| crystal | symmetry | case | functional | remark | result |
|---|---|---|---|---|---|
| monoclinic Bi₂In₄S₉(001)/tetragonal CdZnTe₂(100) [zincblende (110)] interface | - | - | ML-r²SCAN+rVV10 | this method failed a lab check | separation work 0.43 J/m^2 |
| Sr0.5Pb0.5ZrO3/BaSnO3 on SrTiO3(001) | - | - | an ML model of a dielectric-dependent hybrid + SOC | this method failed a lab check | conduction band discontinuity ΔEc (positive if higher in the second layer) -2.01 eV |
| AuInGa₂ | P2₁/m, No. 11 | neutral vacant In site (Va_In), μ_In at the In-rich limit | ML-r2SCAN | - | ΔEf 0.64 eV |
| Sr3Ti4O9 | C2 | (001) surface, from the bulk band edges | ML-r²SCAN+U | - | VBM depth below vacuum 3.07 eV |
| tetragonal BaTiO₃(110)/rhombohedral CdCN₂(112̄0) | - | - | ML-r²SCAN+rVV10 with HSE06 band edges | - | valence band discontinuity ΔEv (positive if higher in the film) -1.12 eV |
| cubic LiF(100)/InSe(0001) (P6̄m2) | - | - | ML-r²SCAN+rVV10 with HSE06 band edges | - | valence band discontinuity ΔEv (positive if higher in the film) -3.82 eV |
| Eu3Dy2Si3 | P63/mcm | - | ML-r2SCAN | - | shear modulus μ 35.8 GPa |
| wakefieldite (yttrium vanadate) | - | N dopant on an O site (N_O), under the most favorable growth conditions for the defect | ML-r²SCAN with HSE06 band edges | further charges may be stable | formation energy for EF in the middle of the band gap 2.95 eV |
| Ac₁₀Ga₉Ge₉Te₁₆ | I2₁2₁2₁, No. 24 | (211) facet | ML-BEEF-vdW, on RPBE's structures | - | N adsorption energy (BEEF-vdW) -0.20 eV |
| amorphous SiO₂/HfO₂ gate stack with 50% Bi–50% Rb oxide dipole layer | - | - | ML-r2SCAN | a learned potential made the glass; this method failed a lab check; the HfO2 is largely crystalline | threshold-voltage change (ΔVTH) -1.466 V |
| ordered Ga₀.₇₅Al₀.₂₅P | I4̄2m, No. 121 | B dopant on a P site (B_P), under the most favorable growth conditions for the defect | ML-r²SCAN with HSE06 band edges | further charges may be stable | formation energy for EF in the middle of the band gap 2.09 eV |
| Rh(111) on a Ca-terminated CaTiO₃(010) (orthorhombic perovskite type) substrate | - | - | ML-r²SCAN+rVV10 with HSE06 band edges | - | ΦBn 1.35 eV |
| hexagonal Hf(101̄0) contact on orthorhombic PbCl₂(001), lattice match 3 | - | - | ML-r²SCAN+rVV10 with HSE06 band edges | this method failed a lab check | ΦBn 0.81 eV |
| ZnSr₂O₃ | Cmc2₁, No. 36 | temperature: 300 | ML-r2SCAN | - | directionally averaged lattice thermal conductivity κl at room temperature for a monoisotopic composition (Peierls–Boltzmann equation, r2SCAN) 5.0 W m⁻¹ K⁻¹ |
| CsK₃ZnSb₂ | P1̄, No. 2 | T = 300 K | ML-r²SCAN+rVV10 | - | lattice thermal conductivity κ_pure of isotopically pure material 0.51 W m⁻¹ K⁻¹ |
| In₂SN₄ | I4/m, No. 87 | neutral vacant S site (Va_S), μ_S at the S-rich limit | ML-r²SCAN+rVV10 | - | ΔEf 3.83 eV |
| Al3O4(OH) | C2 | - | ML-HSE06 | - | ε∞ 2.98 |
| Au2Zn8Si | C2/m | - | ML-r2SCAN | - | predicted bandgap energy 0.00 eV |
| MgBiVMo₃O₁₄ | P2₁, No. 4 | - | ML-HSE06, on the structure from r²SCAN+U | - | ε∞ 3.83 |
| ScTi₃B₁₆Ir₁₆ | P4₂/n, No. 86 | neutral vacant Ir site (Va_Ir), μ_Ir at the Ir-rich limit | ML-r2SCAN | - | ΔEf 1.51 eV |
| bilayer SnP₂S₄ | - | - | ML-r²SCAN+rVV10 | this method failed a lab check | interfacial work of separation 0.246 J/m^2 |
| amorphous Ni₀.₅Al₀.₂₈Si₀.₁₂B₀.₁ | - | - | ML-r2SCAN | a learned potential made the glass; the modulus is about 15% above a fully relaxed glass's | Young modulus 148 GPa |
| amorphous Zn66Ge17Hf11Sn6 oxide | - | - | ML-r²SCAN+rVV10 | a learned potential made the glass | dens. 6.02 g/cc |
| K₃PO₄ (TKP) | Pnma, No. 62 | (100) facet, from the bulk band edges | ML-r2SCAN | - | VBM depth below vacuum 4.74 eV |
| AlSb₀.₆₂₅As₀.₃₇₅/Al₀.₀₆₂₅Ga₀.₉₃₇₅As₀.₅Sb₀.₅ heterojunction (substrate: GaAs₀.₂₅Sb₀.₇₅(001)) | - | - | ML-HSE06 + SOC | this method failed a lab check | conduction band discontinuity ΔEc (positive if higher in the second layer) -0.50 eV |
| V₂B₃/CdTe(110) metal-semiconductor junction | - | - | ML-r2SCAN | - | γ_int 2.00 J/m^2 |
| Li2CdCl4 | P2/m | - | ML-HSE06 | - | ε∞ 3.01 |
| Ga₀.₅₆₂₅Al₀.₄₃₇₅As/GaSb₀.₅As₀.₅ heterojunction (substrate: InP(001)) | - | - | ML-HSE06 + SOC | this method failed a lab check | conduction band discontinuity ΔEc (positive if higher in the second layer) -0.15 eV |
| ordered La₃In₀.₅Ga₁.₅Ge₆N₁₃ | Pm, No. 6 | vacant Ga site (Va_Ga) | ML-HSE06 | further charges may be stable | acceptor ionization energy (-/0) 1.55 eV |
| CaYCu₂Ge₂ | P3̄m1, No. 164 | - | ML-PBEsol | - | electron-phonon resistivity at 300 K 24.1 micro-ohm cm |
| Heusler Co₂MnGe | - | (110) facet | ML-RPBE | - | O adsorption energy (RPBE) -0.45 eV |
| cubic CeO₂(111)/orthorhombic Sr₂Sn(101) | - | - | ML-r²SCAN+rVV10 with HSE06 band edges | - | valence band discontinuity ΔEv (positive if higher in the film) -2.72 eV |